- Mo on AlGaN2(000-1): ML-r2SCAN with HSE06 band edges (remark: this method failed a lab check) electron Schottky barrier 1.90 eV
- Zr$_2$Ni/α-Ga$_2$O$_3$(0001) contact: ML-r2SCAN with HSE06 band edges (remark: this method failed a lab check) electron Schottky barrier -0.02 eV
- RhO$_2$/Si(001) contact, with interfacial H: ML-r2SCAN with HSE06 band edges (remark: this method failed a lab check) electron Schottky barrier 0.60 eV
- ScGe on diamond(001): ML-r2SCAN with HSE06 band edges (remark: this method failed a lab check) electron Schottky barrier 4.04 eV
- Nb/SiGe(110) contact: ML-r2SCAN with HSE06 band edges (remark: this method failed a lab check) electron Schottky barrier 0.59 eV
- NiSi/AlGaN$_2$(000-1) contact: ML-r2SCAN with HSE06 band edges (remark: this method failed a lab check) electron Schottky barrier 1.17 eV
- Ni$_4$B$_3$/H-terminated diamond(110) contact: ML-r2SCAN with HSE06 band edges (remark: this method failed a lab check) electron Schottky barrier 4.87 eV
- TiB$_2$/Ge(111) contact: ML-r2SCAN with HSE06 band edges (remark: this method failed a lab check) electron Schottky barrier 0.62 eV
- Nb4N5 on β-Ga2O3(-201): ML-r2SCAN with HSE06 band edges (remark: this method failed a lab check) electron Schottky barrier 0.03 eV
- ErAs/BeTe(001) contact: ML-r2SCAN with HSE06 band edges (remark: this method failed a lab check; 4f levels left out) electron Schottky barrier 1.68 eV
- MoIr3 on β-Ga2O3(001): ML-r2SCAN with HSE06 band edges (remark: this method failed a lab check) electron Schottky barrier 0.85 eV
- NiSb2 on Ga2AsSb(001): ML-r2SCAN with HSE06 band edges (remark: this method failed a lab check) electron Schottky barrier 0.27 eV
- TiZn$_3$/AlN(10-10) contact: ML-r2SCAN with HSE06 band edges (remark: this method failed a lab check) electron Schottky barrier 2.46 eV
- RhTe/AlN(0001) contact: ML-r2SCAN with HSE06 band edges (remark: this method failed a lab check) electron Schottky barrier 1.82 eV
- NbAl$_3$/F-terminated diamond(001) contact: ML-r2SCAN with HSE06 band edges (remark: this method failed a lab check) electron Schottky barrier 1.31 eV
- NiZn/3C-SiC(110) contact: ML-r2SCAN with HSE06 band edges (remark: this method failed a lab check) electron Schottky barrier 0.66 eV
- Nb$_3$Ge/InGaAs$_2$(110) contact: ML-r2SCAN with HSE06 band edges (remark: this method failed a lab check) electron Schottky barrier -0.09 eV
- LaGa2 on Ge(111): ML-r2SCAN with HSE06 band edges (remark: this method failed a lab check) electron Schottky barrier 0.40 eV
- YB$_{12}$/O-terminated diamond(001) contact: ML-r2SCAN with HSE06 band edges (remark: this method failed a lab check) electron Schottky barrier 3.30 eV
- K/GaN(0001) contact: ML-r2SCAN with HSE06 band edges (remark: this method failed a lab check) electron Schottky barrier -0.03 eV
- LaPt$_5$/GaSb(110) contact: ML-r2SCAN with HSE06 band edges (remark: this method failed a lab check) electron Schottky barrier 0.42 eV
- ScRu/GaAs(001) contact: ML-r2SCAN with HSE06 band edges (remark: this method failed a lab check) electron Schottky barrier 0.40 eV
- TiNi$_3$/Si(110) contact, with interfacial B: ML-r2SCAN with HSE06 band edges (remark: this method failed a lab check) electron Schottky barrier 0.59 eV
- HfSi on AlN(0001): ML-r2SCAN with HSE06 band edges (remark: this method failed a lab check) electron Schottky barrier 2.54 eV
- Ti$_3$SiC$_2$/O-terminated diamond(001) contact: ML-r2SCAN with HSE06 band edges (remark: this method failed a lab check) electron Schottky barrier 3.66 eV
- Pd$_3$P/GaP(110) contact: ML-r2SCAN with HSE06 band edges (remark: this method failed a lab check) electron Schottky barrier 1.32 eV
- VN/H-terminated diamond(001) contact: ML-r2SCAN with HSE06 band edges (remark: this method failed a lab check) electron Schottky barrier 4.88 eV
- YGa$_6$/AlGaN$_2$(000-1) contact: ML-r2SCAN with HSE06 band edges (remark: this method failed a lab check) electron Schottky barrier 1.82 eV
- Ta$_2$C/Si(001) contact: ML-r2SCAN with HSE06 band edges (remark: this method failed a lab check) electron Schottky barrier 0.32 eV
- VSn$_2$/AlGaN$_2$(000-1) contact: ML-r2SCAN with HSE06 band edges (remark: this method failed a lab check) electron Schottky barrier 2.45 eV
- V$_2$C/CdS(0001) contact: ML-r2SCAN with HSE06 band edges (remark: this method failed a lab check) electron Schottky barrier -0.19 eV
- PtSn4 on InGaAs2(001): ML-r2SCAN with HSE06 band edges (remark: this method failed a lab check) electron Schottky barrier -0.02 eV